Learned estimates of DFT results for known or invented materials (not simulated directly)

Compound & Symmetry & System & Theory & Remark & Result \\
\hline
β-(Al$_{0.125}$Ga$_{0.875}$)$_{2}$O$_{3}$/β-Ga$_{2}$O$_{3}$ heterojunction on β-AlIn$_{0.25}$Ga$_{0.75}$O$_{3}$(001) & - & - & an ML model of a dielectric-dependent hybrid with spin–orbit coupling & this method failed a lab check & valence-band edge of β-Al$_{0.25}$Ga$_{1.75}$O$_{3}$ above that of β-Ga$_{2}$O$_{3}$ 0.00 eV \\
ThNiBa$_{2}$O$_{6}$ & Fm$\bar{3}$m & - & ML-r²SCAN & - & total (electronic + ionic) dielectric constant 25.1 \\
Pt(111) on a LiTaO$_{3}$(10$\bar{1}$0) (lithium niobate type) substrate & - & - & ML-r2SCAN+rVV10 with HSE06 band edges & - & electron Schottky barrier 2.26 eV \\
TaTiFeO$_{6}$ & P4$_{2}$nm & (100) facet, from the bulk band edges & ML-HSE06 & - & valence band maximum below the vacuum level 8.76 eV \\